Values estimated by a neural network for materials that may not exist (not calculations)

Task: estimate the ML-r2SCAN result for Sr2GeO3 [P3] (remark: without LO-TO splitting).
Answer: highest Γ-point phonon frequency 692 cm-1

Q: What does ML-r2SCAN give for MoSeBr [F-43m] (remark: without LO-TO splitting)?
A: The highest Γ-point phonon frequency is 321 cm-1.

Q: What does ML-HSE06 give for NaPO3 [P63/m] (remark: without LO-TO splitting)?
A: The highest Γ-point phonon frequency is 1327 cm-1.

Task: estimate the ML-r²SCAN+U result for Hf8Mn7Fe8NiO32 [Pmn21] (remark: without LO-TO splitting).
Answer: highest Γ-point phonon frequency 703 cm-1

Q: What does ML-r2SCAN give for Li2Ti2Mn7Fe4P12O51 [P1] (remark: without LO-TO splitting)?
A: The highest Γ-point phonon frequency is 1211 cm-1.

Task: estimate the ML-PBEsol+U result for ScWMoO6 [P-31c] (remark: without LO-TO splitting).
Answer: highest Γ-point phonon frequency 784 cm-1

Q: What does ML-r²SCAN+U give for Al2WSe6 [P42/mnm] (remark: without LO-TO splitting)?
A: The highest Γ-point phonon frequency is 384 cm-1.

Task: estimate the ML-r²SCAN+rVV10 result for CsPrHgSe3 [Cmcm] (remark: without LO-TO splitting).
Answer: highest Γ-point phonon frequency 191 cm-1

Task: estimate the ML-r2SCAN result for La(HCO2)3 [R3m] (remark: without LO-TO splitting).
Answer: highest Γ-point phonon frequency 3033 cm-1

Task: estimate the ML-HSEsol result for RbSb(CO3)2 [C2/c] (remark: without LO-TO splitting).
Answer: highest Γ-point phonon frequency 1628 cm-1

Q: What does ML-r2SCAN give for Ba3CaPa2O9 [P-3m1] (remark: without LO-TO splitting)?
A: The highest Γ-point phonon frequency is 752 cm-1.

Task: estimate the ML-r²SCAN+rVV10 result for CrPSe2Te2 [C2/c] (remark: without LO-TO splitting).
Answer: highest Γ-point phonon frequency 484 cm-1

Q: What does ML-r2SCAN give for ZrSi4Mo2O16 [C2] (remark: without LO-TO splitting)?
A: The highest Γ-point phonon frequency is 1162 cm-1.

Task: estimate the ML-r²SCAN+rVV10 result for TlOH [P21] (remark: without LO-TO splitting).
Answer: highest Γ-point phonon frequency 3410 cm-1

Task: estimate the ML-r²SCAN+U result for Sr6NiCr2O12 [C2/m] (remark: without LO-TO splitting).
Answer: highest Γ-point phonon frequency 752 cm-1

Q: What does ML-r2SCAN give for K2Ag2SiS4 [Fddd] (remark: without LO-TO splitting)?
A: The highest Γ-point phonon frequency is 523 cm-1.